Estimates for ideal, clean interfaces

Crystal	Functional	Remark	Work of separation [J/m²]
hexagonal TaB2 (0001) with a hexagonal La (0001) overlayer	ML-predicted r²SCAN+rVV10	-	3.87
cubic AuZn (110) with an orthorhombic ZrSi (001) overlayer	ML-predicted r²SCAN+rVV10	-	2.57
Fm-3m Ac(111) on P63/mmc Al5C3N(0001)	ML-predicted r²SCAN+rVV10	this method failed a lab check: work of separation	1.17
cubic Yb (111) with a hexagonal NbN (10-10) overlayer	ML-predicted r²SCAN+rVV10	-	2.51